Machine-learning estimates for possibly hypothetical materials:

1. KGd3H2S3F6 (space group P4/nmm), interstitial S, in the growth that favours it most: ML-r2SCAN with HSE06 band edges (remark: further charges may be stable) formation energy with Fermi level at valence band top (charge +2) 1.00 eV
2. rhombohedral AlCaCeO6Si (space group R3, No. 146): ML-r2SCAN+U volume 10.24 Å³/atom